Estimated by a model fitted to DFT

Calculations on R-3m NaInS2(10-14) on Pm-3m ScF3(110) with ML-predicted r2SCAN+rVV10 yield a work per unit area to separate the interface into two free surfaces of 0.43 J/m2. With ML-predicted r2SCAN+rVV10, we obtain for cubic ThTe(110) on cubic ZrMo2(100) a work per unit area to separate the interface into two free surfaces of 2.85 J/m2. Calculations on cubic AcH2(111) on tetragonal TbVO4(100) with ML-predicted r2SCAN+rVV10 (remark: this method failed a lab check: work of separation) yield a work per unit area to separate the interface into two free surfaces of 1.46 J/m2. With ML-predicted r2SCAN+rVV10, we obtain for cubic ScRh3(100) on cubic TbZn(100) a work per unit area to separate the interface into two free surfaces of 4.57 J/m2. With ML-predicted r2SCAN+rVV10, we obtain for cubic Pd(100) on tetragonal In(001) a work per unit area to separate the interface into two free surfaces of 3.47 J/m2. Calculations on cubic Pd(100) on cubic Cr3Si(110) with ML-predicted r2SCAN+rVV10 yield a work per unit area to separate the interface into two free surfaces of 4.84 J/m2. Calculations on hexagonal GaN(11-20) on cubic C(111) with ML-predicted r2SCAN+rVV10 yield a work per unit area to separate the interface into two free surfaces of 3.69 J/m2. With ML-predicted r2SCAN+rVV10, we obtain for cubic TbTe(100) on orthorhombic BaTiO3(010) (remark: this method failed a lab check: work of separation) a work per unit area to separate the interface into two free surfaces of 0.95 J/m2.